Surrogate-model predictions

## hexagonal Tc(10-10)/rhombohedral Ti8C5(01-15) junction
estimated r²SCAN+rVV10 results
work of interfacial separation: 4.06 J m-2

## cubic Co2MnAl(110)/cubic ScPdSb(110) junction
estimated r²SCAN+rVV10 results
remark: this method failed a lab check: work of separation
work of interfacial separation: 2.67 J m-2

## tetragonal BaZrN2(001)/tetragonal MgSiAs2(001) junction
estimated r²SCAN+rVV10 results
work of interfacial separation: 1.45 J m-2

## cubic Nb(110)/cubic SrTe(100) junction
estimated r²SCAN+rVV10 results
remark: this method failed a lab check: work of separation
work of interfacial separation: 1.11 J m-2

## hexagonal NbN(10-10)/cubic TmAu(111) junction
estimated r²SCAN+rVV10 results
work of interfacial separation: 2.49 J m-2

## tetragonal FePt(101)/cubic ScNiSb(110) junction
estimated r²SCAN+rVV10 results
remark: this method failed a lab check: work of separation
work of interfacial separation: 2.78 J m-2

## orthorhombic Ni2Ge(001)/tetragonal Ta5Ge3(110) junction
estimated r²SCAN+rVV10 results
work of interfacial separation: 4.49 J m-2

## orthorhombic HfSi(210)/hexagonal Zn(0001) junction
estimated r²SCAN+rVV10 results
work of interfacial separation: 1.83 J m-2

## P-6m2 ZrTe(10-11) on P63/mcm Nb5N6(0001)
estimated r²SCAN+rVV10 results
work of interfacial separation: 1.75 J m-2

## tetragonal SnF4(001)/tetragonal AlInAs2(100) [zincblende (110)] junction
estimated r²SCAN+rVV10 results
work of interfacial separation: 0.93 J m-2

## P63/mmc CuS(0001) on R-3m Ba3As2O8(0001)
estimated r²SCAN+rVV10 results
remark: this method failed a lab check: work of separation
work of interfacial separation: 0.55 J m-2

## orthorhombic NiB(010)/hexagonal YbSi2(10-11) junction
estimated r²SCAN+rVV10 results
work of interfacial separation: 2.1 J m-2

## P-43m Cu3TaS4(100) on Pa-3 FeS2(100)
estimated r²SCAN+rVV10 results
work of interfacial separation: 0.98 J m-2

## cubic ZnTe(111)B/rhombohedral La2GeI2(0001) junction
estimated r²SCAN+rVV10 results
work of interfacial separation: 0.19 J m-2

## W(100) (Im-3m)/monoclinic Ag2ZnSiS4(010) junction
estimated r²SCAN+rVV10 results
remark: this method failed a lab check: work of separation
work of interfacial separation: 2.42 J m-2

## TiSi2(010) (Cmcm)/cubic Mo3Si(110) junction
estimated r²SCAN+rVV10 results
work of interfacial separation: 4.74 J m-2

## cubic Cr(111)/cubic InP(111)A junction
estimated r²SCAN+rVV10 results
remark: this method failed a lab check: work of separation
work of interfacial separation: 3.26 J m-2

## TaN(10-11) (P-62m)/orthorhombic Rh2O3(100) junction
estimated r²SCAN+rVV10 results
remark: this method failed a lab check: work of separation
work of interfacial separation: 3.73 J m-2

## I4/mmm In(101) on Fm-3m Li2S(111)
estimated r²SCAN+rVV10 results
remark: this method failed a lab check: work of separation
work of interfacial separation: 0.39 J m-2

## tetragonal NbIr(101)/rhombohedral La4Ti3O12(0001) junction
estimated r²SCAN+rVV10 results
remark: this method failed a lab check: work of separation
work of interfacial separation: 2.15 J m-2

## cubic RbCl(100)/orthorhombic BaGeO3(001) junction
estimated r²SCAN+rVV10 results
work of interfacial separation: 0.55 J m-2

## R-3m RbDyS2(0001) on R-3m KDyS2(0001)
estimated r²SCAN+rVV10 results
work of interfacial separation: 1.23 J m-2

## tetragonal TaNi2(110)/tetragonal NbRu(111) junction
estimated r²SCAN+rVV10 results
work of interfacial separation: 4.94 J m-2

## I4/mmm BaO2(001) on Fd-3m MgIn2S4(100)
estimated r²SCAN+rVV10 results
work of interfacial separation: 0.4 J m-2